Predictions of a model fitted to DFT for known or invented materials (not first-principles results)

a-P$_{74}$Mg$_{16}$Zn$_{10}$ | ML-DFT-r2SCAN (remark: a learned potential made the glass) | formation energy -0.31 eV/atom
amorphous In51Ge45Zn4 oxide | ML-r2SCAN+rVV10 (remark: a learned potential made the glass) | formation energy -1.76 eV/atom
Co$_{46}$Fe$_{34}$Y$_{20}$ amorphous alloy | ML-DFT-r2SCAN (remark: a learned potential made the glass) | formation energy 0.04 eV/atom
amorphous 73ZrO$_2$-15SiO$_2$-12TiO$_2$ (mol%) | ML-r2SCAN+rVV10 (remark: a learned potential made the glass) | formation energy -3.51 eV/atom
a-Si$_{0.56}$La$_{0.25}$W$_{0.19}$O$_{1.142}$N$_{0.615}$ | ML-r2SCAN+rVV10 (remark: a learned potential made the glass) | formation energy -2.37 eV/atom
amorphous Si72Al17Sr11 oxide | ML-r2SCAN+rVV10 (remark: a learned potential made the glass) | formation energy -3.07 eV/atom
amorphous 83.7ZnO·11.6Ga$_2$O$_3$·4.7In$_2$O$_3$ | ML-r2SCAN+rVV10 (remark: a learned potential made the glass) | formation energy -1.66 eV/atom
amorphous Ga30Fe14Te6S50 | ML-r2SCAN+rVV10 (remark: a learned potential made the glass) | formation energy -0.60 eV/atom